Rough figures, taken from calculations and perturbed at random

formula  case  method  transition level above valence band (-1/-2) [eV]
monoclinic hafnium oxide  C incorporated on the O sublattice complexed with Nb incorporated on the Hf sublattice (C_{O}–Nb_{Hf})  approximate HSE06  4.98